Surrogate-model predictions:

* (131)-oriented LuHfMoN₄ surface [Cmc2₁, no. 36]: ML-DFT (r2SCAN) surface energy γ 1.50 J m-2